Estimated by a model fitted to DFT

Task: estimate the estimated r²SCAN+rVV10 result for a film of Fm-3m Yb(110) on P-62m TaN(11-20).
Answer: work of separation 2.33 J m⁻²

Q: What does estimated r²SCAN+rVV10 give for a film of Im-3m W(111) on R-3m B₆O(10-11) (remark: this method failed a lab check: work of separation)?
A: The work of separation is 3.56 J m⁻².